Estimated by a model fitted to DFT

At the surrogate r2SCAN+rVV10 level, R-3c CaCO₃(10-11) with a P6₃/mmc V₂AlC(0001) overlayer (remark: this method failed a lab check: work of separation) shows an interfacial work of separation of 0.93 J m-2. According to surrogate r2SCAN+rVV10, P6₃mc PbI₂(0001) with a Pm-3m ScRh₃(100) overlayer (remark: this method failed a lab check: work of separation) has an interfacial work of separation of 1.06 J m-2. At the surrogate r2SCAN+rVV10 level, Pmmn Ag3Sn(001) on P63/mmc Ru(10-11) shows an interfacial work of separation of 3.3 J m-2. At the surrogate r2SCAN+rVV10 level, Pa-3 PtAs₂(100) with a F-43m AlSb(100) overlayer shows an interfacial work of separation of 1.52 J m-2.